# ML estimates

Q: What does ML-r2SCAN give for WTiZnCa3O9 in P6_3mc, No. 186?
A: The predicted E_g^SOC is 3.14 eV.

Q: What does ML-HSE06 give for Ba3Bi2Te6 in P6_322, No. 182?
A: The predicted E_g^SOC is 0.62 eV.

Q: What does ML-r²SCAN+rVV10 give for Y8SbTe2P3S2 in R-3m, No. 166?
A: The predicted E_g^SOC is 0.00 eV.

Q: What does ML-r2SCAN give for In4Si3 in R-3m?
A: The predicted E_g^SOC is 0.00 eV.